| compound | method | remark | interfacial work of separation [J m⁻²] |
|---|---|---|---|
| Fm-3m ScS(100) on Fm-3m CsH(100) | ML-r²SCAN+rVV10 | this method failed a lab check | 0.39 |
| cubic Fe(111) on monoclinic Ta₂O₅(100) | ML-r²SCAN+rVV10 | this method failed a lab check | 1.65 |
| I4/mmm NbPd3(101) on C2/m Ni3Sn4(20-1), fit 2 | ML-r²SCAN+rVV10 | this method failed a lab check | 3.53 |
| orthorhombic Sr₂Sn(001) on cubic BaSnO₃(100) | ML-r²SCAN+rVV10 | this method failed a lab check | 2.17 |
| orthorhombic Si₂N₂O(110) on B32 LiGa(110) | ML-r²SCAN+rVV10 | this method failed a lab check | 1.89 |
| rhombohedral LiRhO₂(0001) on tetragonal TiAl(101) | ML-r²SCAN+rVV10 | this method failed a lab check | 1.27 |
| Fm-3m Co2MnSi(110) on P-6m2 WC(10-10) | ML-r²SCAN+rVV10 | this method failed a lab check | 4.89 |
| cubic CoSi(100) on orthorhombic Au₂O₃(100) | ML-r²SCAN+rVV10 | this method failed a lab check | 3.65 |
| orthorhombic Cu₃Ge(001) on cubic Si(100) | ML-r²SCAN+rVV10 | this method failed a lab check | 2.12 |
| tetragonal Hf₅Te₄(110) on tetragonal Th₂N₂Te(103) | ML-r²SCAN+rVV10 | this method failed a lab check | 0.95 |
| tetragonal SrWO₄(112) on palmierite-type Sr₃V₂O₈(0001), fit 2 | ML-r²SCAN+rVV10 | this method failed a lab check | 1.03 |
| P4/nmm SnO(001) on F-43m GaSb(110), fit 3 | ML-r²SCAN+rVV10 | this method failed a lab check | 0.28 |
| hexagonal WC(101̄1) on cubic Ge(100) | ML-r²SCAN+rVV10 | this method failed a lab check | 2.90 |
| tetragonal LaOCl(001) on matlockite-type PbBrF(001) | ML-r²SCAN+rVV10 | this method failed a lab check | 0.41 |
| cubic InP(110) on cubic InP(100) | ML-r²SCAN+rVV10 | this method failed a lab check | 1.38 |
| P63/mmc Co(0001) on R-3m Bi2Se3(0001) | ML-r²SCAN+rVV10 | this method failed a lab check | 1.27 |